{"compound": "glassy Hf0.47Al0.42Zr0.11O1.79", "method": "ML-r²SCAN+rVV10", "remark": "a learned potential made the glass", "Young's modulus of elasticity [GPa]": 153}
{"compound": "glassy As0.33Sb0.2Te0.25Se0.22", "method": "ML-r²SCAN+rVV10", "remark": "a learned potential made the glass", "Young's modulus of elasticity [GPa]": 20.0}
{"compound": "glassy Si0.62Y0.23Al0.11W0.04O1.87", "method": "ML-r²SCAN+rVV10", "remark": "a learned potential made the glass", "Young's modulus of elasticity [GPa]": 77}
{"compound": "glassy SiGeOxNy (Si:Ge = 63:37, O:N = 45:55)", "method": "ML-r²SCAN+rVV10", "remark": "a learned potential made the glass", "Young's modulus of elasticity [GPa]": 143}
{"compound": "amorphous Zr50Al37Hf13 oxide", "method": "ML-r²SCAN+rVV10", "remark": "a learned potential made the glass", "Young's modulus of elasticity [GPa]": 146}
{"compound": "glassy ScAlOxNy (Sc:Al = 66:34, O:N = 75:25)", "method": "ML-r²SCAN+rVV10", "remark": "a learned potential made the glass", "Young's modulus of elasticity [GPa]": 147}
{"compound": "glassy Cu0.84H0.16 (density 2.746 g/cm³)", "method": "ML-r²SCAN+rVV10", "remark": "a learned potential made the glass", "Young's modulus of elasticity [GPa]": 170}
{"compound": "amorphous C47B34N19 at 2.554 g/cm³", "method": "ML-r²SCAN+rVV10", "remark": "a learned potential made the glass", "Young's modulus of elasticity [GPa]": 322}